# A fitted model's guesses for materials that may not exist (not calculations)

With ML-DFT-r2SCAN, we obtain for SnHfAg2 (P4/mmm, #123) an elastic tensor component C12 of 96 GPa. Calculations on LaTa3O9 (C2/m) with ML-DFT-r2SCAN yield an E_g (r2SCAN, no SOC) of 2.8 eV. With ML-r2SCAN+rVV10, we obtain for Ge12H16F6N2O4V2 (P-1) a hydrostatic pressure coefficient of the energy gap of -47 meV/GPa. Calculations on I4/mcm Fe2B(001) on Fm-3m TiN(100) with ML-r2SCAN+rVV10 yield a contact potential difference Φ(Fe2B) − Φ(TiN) of 2.5 eV. With ML-r2SCAN+rVV10 shifted to the HSE06 gap, we obtain for BaMgSe2 (Pnma, #62) a double refraction at long wavelengths of 0.03. Calculations on Ni7Ba4As6 (C2/m, #12) with ML-DFT-r2SCAN yield a C_abs/V of a small sphere in water (700–1350 nm) of 9 μm²/μm³. Calculations on amorphous Sn78La22 oxide with ML-r2SCAN with HSE06's shift (remark: a learned potential made the glass; this method failed a lab check) yield a refractive index at 633 nm of 2.05. Calculations on Ga11Ba3 (P4/nmm, #129) with ML-DFT-r2SCAN yield a Debye temperature θ_D of 265 K.